Approximate values: calculated results with some random noise added.

For the Cr–vacancy pair moving on the Ta sublattice in tantalum nitride (P6̄m2, hexagonal, WC-type), the highest solute-jump saddle-point energy E_sp expected from approximate r2SCAN is about 2.6 eV.
The short answer is that the approximate r2SCAN+rVV10 with HSE06 band edges barrier height for electrons going from the bottom layer to the top layer for GaGeTe on InSe is 0.4 eV.
Density functional theory with approximate r2SCAN puts the migration barrier in all three dimensions for Sb migration by the interstitial mechanism in BN (F-43m, zinc-blende, charge -1) at about 5.44 eV.
The approximate r2SCAN value of the upper bound on the 3D migration barrier for Au migration by the interstitial mechanism in TiO2 (P42/mnm, rutile, charge +1) is 0.5 eV.
Modelling LuSi/AlGaN₂(0001) (remark: this method failed its lab check) with approximate r2SCAN with HSE06 band edges, one finds that the φ_Bp is 2.66 eV.
In approximate HSE06, the (-3/-2) thermodynamic transition level above the valence band edge associated with Li on Ga's site next to N on O's site in β-Ga2O3 (C2/m) is about 3.97 eV.
Entry for MoTeS on HfS2: approximate r2SCAN+rVV10 with HSE06 band edges barrier height for electrons going from the bottom layer to the top layer = about 0.18 eV.
Note on Cd_Al, Cd_Ga or Cd_In at the In₀.₅Al₀.₅As/In₀.₅Ga₀.₅As(001) interface (1.44×10¹⁴/cm²): energy to transfer the dopant from the In₀.₅Al₀.₅As interior to the interface with approximate r2SCAN is -0.1 eV.
We report the approximate HSE06 metastable (0/+1) thermodynamic transition level above the valence band edge for F on O's site next to a vacancy of Al in rhombohedral LaAlO3 (R-3c) (remark: the host may rearrange around F_O–v_Al(+1); the host may rearrange around F_O–v_Al(0)) as about 1.3 eV.
Q: What is the approximate HSE06 (+1/+2) thermodynamic transition level below the conduction band edge for a La dopant on an Al site in corundum (alumina)? A: 7.79 eV.
If approximate r2SCAN+rVV10 is used for the MoSi₂(110)/ML BiOI junction, the resulting rigid work of separation is about 0.52 J m⁻².
For the E_seg per defect for a (101̄1) grain boundary in Ru with O at interstitial sites 2 and 3, the approximate r2SCAN value is about -2.2 eV.
We report the approximate r2SCAN energy to transfer the dopant from the GaAs interior to the interface for Al₀.₅Ga₀.₅As on GaAs(001) with H incorporated interstitially at the interface (1.56×10¹⁴/cm²) as -0.04 eV.
The entry for ReRh on an a-SiO₂ substrate (remark: a learned potential made the glass) records the approximate r2SCAN unrelaxed work of adhesion as 0.51 J m⁻².
